Predictions of a model fitted to DFT (not simulated directly).

Calculations on the junction between In₀.₉₃₇₅Al₀.₀₆₂₅As₀.₈₇₅Sb₀.₁₂₅ and In₀.₅₆₂₅Ga₀.₄₃₇₅As₀.₃₁₂₅Sb₀.₆₈₇₅, coherently strained to (110)-oriented InP with ML-HSE06 + SOC (remark: this method failed a lab check) yield a ΔEv (In₀.₉₃₇₅Al₀.₀₆₂₅As₀.₈₇₅Sb₀.₁₂₅ relative to In₀.₅₆₂₅Ga₀.₄₃₇₅As₀.₃₁₂₅Sb₀.₆₈₇₅) of -0.50 eV.

Calculations on a-HfO₂ with a crystalline Mo₃Zn overlayer, with 2 interfacial O atoms per nm² with ML-DFT-r2SCAN (remark: a learned potential made the glass; this method failed a lab check) yield a WF_eff of 4.21 eV.

Calculations on the Sn₂ZnIr₂ (001) surface [Pmmn, #59] with ML-DFT-r2SCAN yield an E_vac − EF of 4.56 eV.

Calculations on GdLaP₂O₈ [I4₁/amd, #141] with ML-DFT-r2SCAN yield a static dielectric constant ε0 of 10.3.

With ML-DFT-r2SCAN, we obtain for a-Zr₀.₄₄Co₀.₂₉Ti₀.₁₉Ta₀.₀₈ (remark: a learned potential made the glass) a formation energy per atom (E_form) of -0.03 eV atom⁻¹.

Calculations on 1L WSi₂N₄ in contact with molybdenum disilicide (110) with ML-r2SCAN+rVV10 with HSE06 band edges (remark: this method failed a lab check) yield a φBn of 0.83 eV.

With ML-DFT-HSE06, we obtain for Al substituting for Be in BeCu₂SiSe₄ [I4̄2m, #121] (remark: further charges may be stable) an E(0/+) - E_VBM of 1.65 eV.

Calculations on In₄MgSb₄Se [Imm2, #44] with ML-HSE06+D3 yield an estimated bandgap energy of 0.66 eV.

Calculations on Nd substituting for Sr in CuSrTeF [P4/nmm, #129] with ML-r2SCAN with HSE06 band edges (remark: further charges may be stable; 4f levels left out) yield an E(0/+) - E_VBM of 1.78 eV.

Calculations on the Hf-terminated strontium hafnate (010) (orthorhombic perovskite structure)–yttrium(0001) interface with ML-r2SCAN+rVV10 (remark: this method failed a lab check) yield an ideal work of separation of 1.98 J/m².

Calculations on Si substituting for As in leiteite (ZnAs₂O₄) with an ML model of the study of a defect (r2SCAN+rVV10, against HSE06's band edges) (remark: further charges may be stable) yield a formation energy of the defect with the Fermi level at mid-gap, under growth conditions that favour it of 3.00 eV.

Calculations on Rb3NpTe4 [Cmmm] with ML-r2SCAN+rVV10 yield an effective mass of holes of 2.29 m_0.

With ML-DFT-HSE06, we obtain for the NaP₁₅ (11̄1) surface [P1̄, #2] (from the bulk band edges) a VBM depth below vacuum of 5.44 eV.

Calculations on InFeCsCl₆ [C2, #5] with ML-r2SCAN+U+rVV10 yield an effective mass of holes of 24.9 m_0.

With ML-r2SCAN+rVV10, we obtain for a bilayer of CdS₂ (remark: this method failed a lab check) a W_sep of 0.389 J/m².

With ML-DFT-r2SCAN, we obtain for Ag₃Pa₆LiNa₂S₁₅ [P1̄, #2] an electron effective mass of 13.2 m_0.

Calculations on GaZn₂SbN₄ [Pna2₁, #33] with ML-r2SCAN+rVV10 yield an electron effective mass of 0.146 m_0.

Calculations on 4H-SiC with an a-Nb₀.₇N₀.₃O₂.₂ overlayer with ML-r2SCAN with hybrid band edges (remark: a learned potential made the glass; this method failed a lab check) yield a ΔEc (Nb₀.₇N₀.₃O₂.₂ relative to 4H-SiC) of -0.14 eV.

With ML-r2SCAN+rVV10 with HSE06 band edges, we obtain for marcasite-type copper diselenide (010)/trigonal CaO₂H₂(0001), lattice match 2 (remark: this method failed a lab check) a φBn of 5.08 eV.

With ML-r2SCAN+rVV10 with HSE06 band edges, we obtain for the rhombohedral MgAl₂Se₄(0001)/tetragonal nickel fluoride (110) interface, lattice match 2 a ΔEv (MgAl₂Se₄ relative to NiF₂) of 3.86 eV.

With ML-DFT-r2SCAN, we obtain for Fe₈Ga₃AlSc₈Y₂ [I4̄m2, #119] a formation enthalpy of -0.20 eV atom⁻¹.

With ML-DFT-r2SCAN, we obtain for La2Pd6Cu [Fm-3m] a ħω_p of 3.85 eV.

Calculations on the tungsten trioxide (001) (monoclinic tungsten trioxide structure)–nickel(111) interface with ML-r2SCAN+rVV10 (remark: this method failed a lab check) yield an ideal work of separation of 0.96 J/m².

Calculations on GdCs₃BrCl₉ [Cmcm, #63] (T = 300 K) with ML-r2SCAN+rVV10 yield an isotope-pure lattice thermal conductivity (LTC) of 0.46 W/(m K).

Calculations on CuAlTiP₃O₁₂ [R3c, #161] with ML-r2SCAN+U yield an effective mass of holes of 3.7 m_0.

Calculations on CdCe₂Ca₃SeS₆ [C2/m, #12] with ML-r2SCAN+rVV10, without spin-orbit coupling, over all directions yield an electron effective mass of 0.71 m_0.

Calculations on Sn₂La [Cmcm, #63] with ML-DFT-r2SCAN (remark: without LO-TO splitting) yield a highest Γ-point phonon frequency of 155 cm-1.

With ML-DFT-r2SCAN, we obtain for NiCu3Ru4(BO3)8 [P1] a bulk modulus B of 189 GPa.

With ML-DFT-HSE06, we obtain for Fe substituting for Al in AlSr₃P₃ [Cmce, #64] (remark: further charges may be stable) an E(0/+) - E_VBM of 0.04 eV.

With ML-r2SCAN and r2SCAN+rVV10, we obtain for Sn4Pb2Se15 [Cm] a static dielectric constant ε0 of 23.4.

Calculations on GaAs/Al0.25Ga0.75Sb on In0.375Al0.625As(001) with ML-HSE06 + SOC (remark: this method failed a lab check) yield a ΔEc (Al₀.₂₅Ga₀.₇₅Sb relative to GaAs) of 0.56 eV.

With ML-DFT-r2SCAN, we obtain for MoCrCaSrO₆ [P1̄, #2] an electron effective mass of 1.41 m_0.